Predictions of a model fitted to DFT for materials that may not exist

## LaCrGeO5 (C2/c, monoclinic), Cr–La antisite pair, charge: 0
ML-r2SCAN results
site-exchange energy for two neighboring atoms: 4.44 eV

## Be4CdTe5 (P6mm, hexagonal), Cd–Be antisite pair, charge: 0
ML-r²SCAN+rVV10 results
site-exchange energy for two neighboring atoms: -0.10 eV

## Ni7GeSi2 (I4/mmm, tetragonal), Ni–Ge antisite pair, charge: 0
ML-r2SCAN results
site-exchange energy for two neighboring atoms: 1.43 eV

## MgTa2O6 (Pnma), Mg and Ta on each other's sites, charge: 0
ML-r2SCAN results
site-exchange energy for two neighboring atoms: 1.53 eV

## Al2SnTe (I-42d, tetragonal), Al–Sn antisite pair, charge: 0
ML-r²SCAN+rVV10 results
site-exchange energy for two neighboring atoms: 0.61 eV

## Ce3Pt5Si (Imma, orthorhombic), Ce–Pt antisite pair, charge: 0
ML-r2SCAN results
site-exchange energy for two neighboring atoms: 2.83 eV

## SrBe15O16 (P3), Sr and Be on each other's sites, charge: 0
ML-r2SCAN results
site-exchange energy for two neighboring atoms: 4.83 eV

## Ca20Mg4Cu5Rh6 (Immm, orthorhombic), Cu–Rh antisite pair, charge: 0
ML-r2SCAN results
site-exchange energy for two neighboring atoms: 0.00 eV

## LaPdZn4 (Cmcm, orthorhombic), Zn–Pd antisite pair, charge: 0
ML-r2SCAN results
site-exchange energy for two neighboring atoms: 0.25 eV

## RhAg3 (Pm-3m, cubic), Ag–Rh antisite pair, charge: 0
ML-r2SCAN results
site-exchange energy for two neighboring atoms: -0.15 eV

## Mg2Ru5Al4 (Pbam, orthorhombic), Mg–Ru antisite pair, charge: 0
ML-r2SCAN results
site-exchange energy for two neighboring atoms: 1.19 eV

## Sc9Fe4CoBN12 (Immm, orthorhombic), Fe–Sc antisite pair, charge: 0
ML-r2SCAN results
site-exchange energy for two neighboring atoms: 1.65 eV

## Ba2NiSi3 (P-62m, hexagonal), Ni–Si antisite pair, charge: 0
ML-r2SCAN results
site-exchange energy for two neighboring atoms: 1.63 eV

## La2MnVO6 (P21/c, monoclinic), Mn–V antisite pair, charge: 0
ML-r²SCAN+U results
site-exchange energy for two neighboring atoms: 0.62 eV

## Hf3Co2Cu2Sb4 (Cmm2, orthorhombic), Co–Cu antisite pair, charge: 0
ML-r2SCAN results
site-exchange energy for two neighboring atoms: 0.40 eV

## Pd2In (Pnma, orthorhombic), Pd–In antisite pair, charge: 0
ML-r2SCAN results
site-exchange energy for two neighboring atoms: 1.52 eV

## Li2GeSe3 (Cmc21), Li and Ge on each other's sites, charge: 0
ML-r2SCAN results
site-exchange energy for two neighboring atoms: 1.65 eV

## SrP2Pd7Pt (P4mm, tetragonal), Pt–Pd antisite pair, charge: 0
ML-r2SCAN results
site-exchange energy for two neighboring atoms: 0.19 eV

## LaMg5 (P6/mmm, hexagonal), Mg–La antisite pair, charge: 0
ML-r2SCAN results
site-exchange energy for two neighboring atoms: 1.26 eV

## Ba3AlAs3 (Cmce), Al and Ba on each other's sites, charge: 0
ML-r²SCAN+rVV10 results
site-exchange energy for two neighboring atoms: 3.46 eV

## BeCo2Ni4Pd2Se3 (I4/mmm, tetragonal), Ni–Se antisite pair, charge: 0
ML-r²SCAN+rVV10 results
site-exchange energy for two neighboring atoms: 2.30 eV

## Sc2CSe (R-3m, rhombohedral), Se–C antisite pair, charge: 0
ML-r2SCAN results
site-exchange energy for two neighboring atoms: 3.05 eV

## Mg2MnCrO6 (P-1, triclinic), Cr–Mn antisite pair, charge: 0
ML-r²SCAN+U results
site-exchange energy for two neighboring atoms: -0.07 eV

## Bi4P2O11 (I213, cubic), Bi–P antisite pair, charge: 0
ML-r2SCAN results
site-exchange energy for two neighboring atoms: 3.37 eV

## Ag3Zn2 (Immm, orthorhombic), Zn–Ag antisite pair, charge: 0
ML-r2SCAN results
site-exchange energy for two neighboring atoms: 0.15 eV

## Fe3Mg (Pm-3m), Fe and Mg on each other's sites, charge: 0
ML-r2SCAN results
site-exchange energy for two neighboring atoms: 0.53 eV

## YMgAu4 (C2/m, monoclinic), Au–Mg antisite pair, charge: 0
ML-r2SCAN results
site-exchange energy for two neighboring atoms: 0.82 eV

## MgMnTaO6 (P42nm, tetragonal), Mn–Mg antisite pair, charge: 0
ML-r²SCAN+U results
site-exchange energy for two neighboring atoms: 0.42 eV

## CuZn2AlS4 (I-42m, tetragonal), Cu–Zn antisite pair, charge: 0
ML-r2SCAN results
site-exchange energy for two neighboring atoms: 0.33 eV

## Sc4RuCu3 (P4/mmm, tetragonal), Cu–Ru antisite pair, charge: 0
ML-r2SCAN results
site-exchange energy for two neighboring atoms: 0.00 eV

## C17H15CdClO6 (C2/c), Cl and O on each other's sites, charge: 0
ML-r²SCAN+rVV10 results
site-exchange energy for two neighboring atoms: 2.26 eV

## NbV8W3 (P3m1, trigonal), W–Nb antisite pair, charge: 0
ML-r2SCAN results
site-exchange energy for two neighboring atoms: -0.07 eV